Machine-learning estimates for materials that may not exist:

We ran ML-DFT (r2SCAN) on ordered Ba0.5Sr0.5In2 (space group Pmma, no. 51) and found that its plasma frequency is 2.6 eV.

When the rubidium rhenium nitride Rb3ReN3 (space group P2_1/c, no. 14) is calculated with ML-hybrid DFT (HSE06), the estimated band gap is 2.5 eV.

When the La-In-Sn compound La3In2Sn (space group P-3m1, no. 164) is calculated with ML-DFT (r2SCAN), the energy of formation is -0.7 eV/atom.

We ran ML-r2SCAN+rVV10 on a-Ta0.31Si0.15Te0.27Se0.27 (remark: a learned potential made the glass) and found that its formation energy is -0.4 eV/atom.

When a dilute Zn solute in Ba (space group P63/mmc) is calculated with ML-DFT (r2SCAN), the heat of solution from its element is 0.3 eV.

We ran ML-hybrid DFT (HSE06) on a silicon dopant on a gallium site in CdGa4Sb4Se (space group R3m, no. 160) (remark: further charges may be stable) and found that its transition level above valence band (+1/0) is 0.8 eV.

We ran ML-DFT (r2SCAN) on the (011) facet of hafnium tin oxide HfSn2O6 (space group P2_1/c, no. 14) and found that its surface energy is 1.5 J/m2.

We ran ML-DFT (r2SCAN) on the neodymium thallium oxide NdTlO3 (space group Pnma, no. 62) and found that its mean lattice thermal conductivity with one isotope of each element at 300 K by the Boltzmann equation in r2SCAN is 2.2 W/(m K).